crystal; space group; method; low-frequency dielectric constant
W2ZrLi2O5; P-1; ML-r2SCAN; 18.0
Mn2CaSrO6; P2_1/c; ML-r2SCAN+U and HSE06; 33.3
CdK4I6; P4/mnc; ML-r2SCAN and r2SCAN+rVV10; 6.8
MgYSiO4F; C2/c; ML-r2SCAN and r2SCAN+rVV10; 11.0
AlBeKAsP; Imm2; ML-r2SCAN; 11.2
SnGaAgSiP4; I-4; ML-r2SCAN; 13.3
NaVOF4·H2O; Pna21; ML-r2SCAN; 6.00
Cu2BO3F; P2/m; ML-r2SCAN; 6.8
TiGaScCuO6; P-1; ML-r2SCAN; 21.4
NaLiMgSnS4; R-3; ML-r2SCAN; 10.3
TaScSr2Si2S10; P-1; ML-HSE06; 18.2
C2H4O2; Pna2_1; ML-r2SCAN and r2SCAN+rVV10; 3.62